monoclinic SrSnCl<sub>4</sub> [C2/m] was studied in ML-r²SCAN+rVV10, where its cohesive energy per atom with spin-orbit coupling (SOC) equals 3.68 eV per atom.
Within ML-r2SCAN, orthorhombic TiPdCu<sub>2</sub> [Pmmn] is found to have an intensity reflection coefficient at 650 nm of 54.0 %.
Within ML-HSE06, orthorhombic ScV(AsO<sub>4</sub>)<sub>2</sub> [P2<sub>1</sub>2<sub>1</sub>2<sub>1</sub>] is found to have an estimated E<sub>g</sub>^dir of 3.41 eV.
Within ML-r²SCAN+rVV10, trigonal Ga<sub>2</sub>SnO<sub>6</sub> [P-3m1] is found to have a hole effective mass along [001] of 3.2 m_e.